Predictions of a model fitted to DFT for real and hypothetical materials (not calculations)

We ran ML-DFT-r2SCAN on a single copper impurity atom in tin [I4₁/amd] and found that its heat of solution with respect to the pure elemental solute is 0.75 eV.
When NaCl(100) on ScNbO₄(110) is calculated with ML-r2SCAN+rVV10 with HSE06 band edges, the VBO (NaCl − ScNbO₄) is 0.07 eV.
We ran ML-DFT-r2SCAN on a-(SiO₂)₀.₇₂₄(MgO)₀.₁₉₅(Al₂O₃)₀.₀₈₁ (remark: a learned potential made the glass) and found that its ΔE_form is -2.94 eV/atom.
When the Hf(0001)/1L SnS junction is calculated with ML-r2SCAN+rVV10 with HSE06 band edges (remark: this method failed a lab check), the Schottky barrier to the conduction band is 1.08 eV.
When GaN/In0.1875Al0.8125N on Al0.25Ga0.75N(0001) is calculated with ML-HSE06 with spin–orbit coupling (remark: this method failed a lab check), the CBO (In₀.₁₈₇₅Al₀.₈₁₂₅N − GaN) is 0.29 eV.
When WN in contact with AlN(0001̄) is calculated with ML-DFT-r2SCAN, the interfacial energy is -0.14 J/m².
When the (301) surface of FeNi2Ge2As [Pnma] is calculated with ML-DFT-r2SCAN, the surface energy per unit area is 1.34 J/m².
We ran ML-r2SCAN+rVV10 on AlP(100) on top of SrZn₂P₂(0001) (remark: this method failed a lab check) and found that its separation work is 1.44 J/m².
We ran ML-HSE06 with spin–orbit coupling on an AlSb₀.₃₇₅As₀.₆₂₅/AlSb heterostructure on InAs₀.₈₁₂₅P₀.₁₈₇₅(110) (remark: this method failed a lab check) and found that its CBO (AlSb − AlAs₀.₆₂₅Sb₀.₃₇₅) is 0.18 eV.
When Mn₅TlO₈ [F4̄3m] is calculated with ML-r2SCAN+U (remark: without LO-TO splitting), the ω_max(Γ) is 601 1/cm.
When P21/c LaTaO4(001) on R-3m Ba3As2O8(0001) is calculated with ML-r2SCAN+rVV10 with HSE06 band edges, the VBO (LaTaO₄ − Ba₃As₂O₈) is 0.64 eV.
We ran ML-DFT-r2SCAN on ZrPo [P6̄m2] and found that its formation energy is -0.60 eV/atom.
When LaZn₅(101̄0) on top of GeSb₂Te₄(0001) is calculated with ML-r2SCAN+rVV10 (remark: this method failed a lab check), the separation work is 1.37 J/m².
We ran ML-r2SCAN+U and HSE06 on KFe(TeO₄)₂·H₂O [P2₁/m] and found that its static εr is 9.2.
When LaNbO₄(010) on SnS₂(0001) is calculated with ML-r2SCAN+rVV10 with HSE06 band edges, the VBO (LaNbO₄ − SnS₂) is -0.58 eV.
When a-Si₀.₅₃Sc₀.₃Y₀.₁₇O₁.₁₃₅N₀.₄₂ is calculated with ML-DFT-r2SCAN (remark: a learned potential made the glass), the ΔE_form is -2.75 eV/atom.
When amorphous Fe38Co22Zr28Mo12 is calculated with ML-DFT-r2SCAN (remark: a learned potential made the glass), the gravimetric density is 7.83 g cm⁻³.
We ran ML-DFT-r2SCAN on ordered Rb₀.₅Li₀.₅AcO₂ [Cmcm] and found that its ion-clamped dielectric constant is 3.58.
We ran ML-r2SCAN+rVV10 on H₉C₁₀N₃O [P2₁] and found that its electron band mass is 6.0 m₀.
When RhGa in contact with 4H-SiC(0001̄) is calculated with ML-DFT-r2SCAN, the interfacial energy is 1.48 J/m².
When H₇C₈SIO₅ [C2] is calculated with ML-r2SCAN+rVV10, the estimated VBM–CBM gap is 3.45 eV.
When amorphous SiO2/HfO2 with an oxide layer of 75% In and 25% Sn is calculated with ML-DFT-r2SCAN (remark: a learned potential made the glass; this method failed a lab check; the HfO2 is largely crystalline), the threshold voltage shift is -0.126 V.
When Ni₄In₃Sc₉ [R3̄] is calculated with ML-DFT-PBEsol, the formation energy is -0.43 eV/atom.
When monolayer Bi2Se3 on ZrC(100) is calculated with ML-r2SCAN+rVV10, the unrelaxed work of separation W_sep is 0.57 J/m².
We ran ML-r2SCAN+rVV10 on a-(Al₂O₃)₀.₅₃(Sc₂O₃)₀.₃₆(Lu₂O₃)₀.₁₁ (remark: a learned potential made the glass) and found that its elastic modulus is 136 GPa.
We ran ML-r2SCAN+rVV10 with HSE06 band edges on Al(001) bonded to orthorhombic perovskite-structured LaScO₃(001) and found that its Schottky barrier to the conduction band is 1.67 eV.
When Ir(001) bonded to molybdenum disilicide-structured MoSi₂(101) is calculated with ML-r2SCAN+rVV10 (remark: this method failed a lab check), the ideal work of separation (W_sep) is 5.22 J/m².
When Ga₂AlSc₆Te₉As₃(001) surface [P2₁/m] is calculated with ML-RPBE, the DFT-RPBE CO adsorption energy is -0.35 eV.
We ran ML-DFT-PBEsol on La₂Y₂Sc₅B₆Ru₉ [P3̄m1] and found that its electron-phonon resistivity at 300 K is 59 μΩ·cm.
We ran ML-DFT-r2SCAN on ZnY₃(203) surface [P4/mmm] and found that its surface energy per unit area is 1.09 J/m².
We ran ML-HSE06 with spin–orbit coupling on In0.5Al0.5As/In0.25Ga0.75As on In0.4375Ga0.5625Sb(001) (remark: this method failed a lab check) and found that its CBO (In₀.₂₅Ga₀.₇₅As − In₀.₅Al₀.₅As) is -0.53 eV.
We ran ML-r2SCAN+rVV10 on F-43m CuCl(110) on P63mc AlN(11-20) (remark: this method failed a lab check) and found that its separation work is 1.08 J/m².